Machine-learning estimates, not calculations

Be substituting for Hf next to an extra, interstitial H atom in monoclinic HfO2 was studied in estimated HSE06 (remark: shallow levels aren't counted), where its thermodynamic charge transition level (-1/-3) from the valence band equals 4.82 eV.